# A fitted model's guesses (not first-principles results)

With ML-r²SCAN with HSE06's shift, we obtain for a-Se0.68Ba0.2In0.12 (remark: a learned potential made the glass; this method failed a lab check) an estimated Tauc bandgap Eg of 1.78 eV. With ML-r²SCAN with HSE06's shift, we obtain for a-Ba0.43Sr0.42Ge0.15O1.15 (remark: a learned potential made the glass; this method failed a lab check) an estimated Tauc bandgap Eg of 3.86 eV. Calculations on a-Al0.77B0.12Mg0.11Ox with ML-r²SCAN with HSE06's shift (remark: a learned potential made the glass; this method failed a lab check) yield an estimated Tauc bandgap Eg of 5.59 eV. Calculations on amorphous Ca71Si29 oxide with ML-r²SCAN with HSE06's shift (remark: a learned potential made the glass; this method failed a lab check) yield an estimated Tauc bandgap Eg of 5.47 eV. With ML-r²SCAN with HSE06's shift, we obtain for a-Te0.62Ge0.18Sb0.12As0.08 (remark: a learned potential made the glass; this method failed a lab check) an estimated Tauc bandgap Eg of 0.59 eV. With ML-r²SCAN with HSE06's shift, we obtain for amorphous Sr49Si38Hf13 oxide (remark: a learned potential made the glass; this method failed a lab check) an estimated Tauc bandgap Eg of 5.82 eV. Calculations on a-As0.36Ge0.33Te0.31 with ML-r²SCAN with HSE06's shift (remark: a learned potential made the glass; this method failed a lab check) yield an estimated Tauc bandgap Eg of 0.50 eV. With ML-r²SCAN with HSE06's shift, we obtain for a-Ga0.41La0.29Zr0.24Si0.06O1.65 (remark: a learned potential made the glass; this method failed a lab check) an estimated Tauc bandgap Eg of 5.11 eV. Calculations on a-Se0.76Pb0.11Sn0.07P0.06 with ML-r²SCAN with HSE06's shift (remark: a learned potential made the glass; this method failed a lab check) yield an estimated Tauc bandgap Eg of 1.16 eV. Calculations on a-In0.31Si0.3Te0.23Ge0.16 with ML-r²SCAN with HSE06's shift (remark: a learned potential made the glass; this method failed a lab check) yield an estimated Tauc bandgap Eg of 0.42 eV. Calculations on amorphous Ti56Hf25Ta19 oxide with ML-r²SCAN with HSE06's shift (remark: a learned potential made the glass; this method failed a lab check) yield an estimated Tauc bandgap Eg of 4.18 eV. With ML-r²SCAN with HSE06's shift, we obtain for amorphous silicon lanthanum strontium boron oxynitride (Si0.44La0.28Sr0.21B0.07O1.02N0.397) (remark: a learned potential made the glass; this method failed a lab check) an estimated Tauc bandgap Eg of 4.39 eV. With ML-r²SCAN with HSE06's shift, we obtain for a-Lu0.52Ti0.36Zr0.12O1.74 (remark: a learned potential made the glass; this method failed a lab check) an estimated Tauc bandgap Eg of 4.41 eV. With ML-r²SCAN with HSE06's shift, we obtain for a-Ti0.31Al0.29Zr0.28Hf0.12O1.86 (remark: a learned potential made the glass; this method failed a lab check) an estimated Tauc bandgap Eg of 4.35 eV. With ML-r²SCAN with HSE06's shift, we obtain for amorphous Zn71Mg29 oxynitride with 56% N (remark: a learned potential made the glass; this method failed a lab check) an estimated Tauc bandgap Eg of 2.01 eV. Calculations on a-Sb0.54Se0.27Te0.1P0.09 with ML-r²SCAN with HSE06's shift (remark: a learned potential made the glass; this method failed a lab check) yield an estimated Tauc bandgap Eg of 0.47 eV. Calculations on a-Si0.45Te0.39S0.16 with ML-r²SCAN with HSE06's shift (remark: a learned potential made the glass; this method failed a lab check) yield an estimated Tauc bandgap Eg of 1.39 eV. Calculations on amorphous In51Hf35As7W7 oxide with ML-r²SCAN with HSE06's shift (remark: a learned potential made the glass; this method failed a lab check) yield an estimated Tauc bandgap Eg of 3.68 eV. With ML-r²SCAN with HSE06's shift, we obtain for a-Mg0.55P0.27Si0.18O1.58 (remark: a learned potential made the glass; this method failed a lab check) an estimated Tauc bandgap Eg of 6.26 eV. Calculations on Zr0.42As0.29Zn0.24Ge0.05 metallic glass with ML-r²SCAN with HSE06's shift (remark: a learned potential made the glass; this method failed a lab check) yield an estimated Tauc bandgap Eg of 2.45 eV. Calculations on a-HfTeOx (Hf:Te = 96:4) with ML-r²SCAN with HSE06's shift (remark: a learned potential made the glass; this method failed a lab check) yield an estimated Tauc bandgap Eg of 4.99 eV. Calculations on amorphous germanium-sulfur (75 at.% Ge and 25 at.% S) with ML-r²SCAN with HSE06's shift (remark: a learned potential made the glass; this method failed a lab check) yield an estimated Tauc bandgap Eg of 0.48 eV. Calculations on TiO2–Ga2O3 glass (73.4 mol% TiO2, 26.6 mol% Ga2O3) with ML-r²SCAN with HSE06's shift (remark: a learned potential made the glass; this method failed a lab check) yield an estimated Tauc bandgap Eg of 4.18 eV. With ML-r²SCAN with HSE06's shift, we obtain for amorphous Ge16S79Se5 (remark: a learned potential made the glass; this method failed a lab check) an estimated Tauc bandgap Eg of 2.35 eV. Calculations on amorphous Ge32As41Se27 with ML-r²SCAN with HSE06's shift (remark: a learned potential made the glass; this method failed a lab check) yield an estimated Tauc bandgap Eg of 0.79 eV. Calculations on a-Te0.53Ge0.4Sb0.07 with ML-r²SCAN with HSE06's shift (remark: a learned potential made the glass; this method failed a lab check) yield an estimated Tauc bandgap Eg of 0.39 eV. With ML-r²SCAN with HSE06's shift, we obtain for amorphous Ag72Al28 oxynitride with 23% N (remark: a learned potential made the glass; this method failed a lab check) an estimated Tauc bandgap Eg of 2.16 eV. With ML-r²SCAN with HSE06's shift, we obtain for a-Se0.68Te0.18Ag0.14 (remark: a learned potential made the glass; this method failed a lab check) an estimated Tauc bandgap Eg of 0.67 eV. With ML-r²SCAN with HSE06's shift, we obtain for a-As0.36Ge0.36S0.28 (remark: a learned potential made the glass; this method failed a lab check) an estimated Tauc bandgap Eg of 0.83 eV. With ML-r²SCAN with HSE06's shift, we obtain for a-Ta0.59Al0.29Y0.12O2.09 (remark: a learned potential made the glass; this method failed a lab check) an estimated Tauc bandgap Eg of 4.86 eV. With ML-r²SCAN with HSE06's shift, we obtain for a-La0.51Zr0.27Hf0.22O1.75 (remark: a learned potential made the glass; this method failed a lab check) an estimated Tauc bandgap Eg of 5.27 eV. With ML-r²SCAN with HSE06's shift, we obtain for amorphous Ti57Hf43 oxide (remark: a learned potential made the glass; this method failed a lab check) an estimated Tauc bandgap Eg of 4.15 eV.